Estimated by a model fitted to DFT

formula	method	remark	result
hafnium ditelluride (0001) [P-3m1] on rubidium hexachlorostannate (111) [Fm-3m]	surrogate r2SCAN+rVV10	this method failed a lab check: work of separation	interface separation energy 0.22 J/m^2
Y3Ge5(011) [Fdd2] on MnGa(001) [P4/mmm]	surrogate r2SCAN+rVV10	-	interface separation energy 2.64 J/m^2
yttrium sesquicarbide (110) [I-43d] on tungsten carbide (10-10) [P-6m2]	surrogate r2SCAN+rVV10	-	interface separation energy 3.19 J/m^2
tin(100)/magnesium tungstate (−111) interface	surrogate r2SCAN+rVV10	this method failed a lab check: a work of adhesion's change between two substrates	work of interfacial separation per unit area 0.37 J/m^2